Output of a DFT surrogate for real and hypothetical materials (not calculations):

| crystal | theory | shortest distance across [Å] |
|---|---|---|
| P-3m1 SiTe2(01-11) on R-3m Bi(01-12) | ML-r²SCAN+rVV10 | 2.97 |